Within ML-r²SCAN with HSE06's shift, amorphous Si60Ti40 oxide (remark: a learned potential made the glass; this method failed a lab check) is found to have a predicted Tauc optical gap of 4.67 eV. amorphous Si69Ir31 oxynitride with 12% N was studied in ML-r²SCAN with HSE06's shift (remark: a learned potential made the glass; this method failed a lab check), where its predicted Tauc optical gap equals 4.20 eV. Within ML-r²SCAN with HSE06's shift, a-Sc$_{0.6}$Si$_{0.36}$Al$_{0.04}$O$_{1.68}$ (remark: a learned potential made the glass; this method failed a lab check) is found to have a predicted Tauc optical gap of 5.84 eV. Within ML-r²SCAN with HSE06's shift, amorphous Y59Bi41 oxide (remark: a learned potential made the glass; this method failed a lab check) is found to have a predicted Tauc optical gap of 3.42 eV.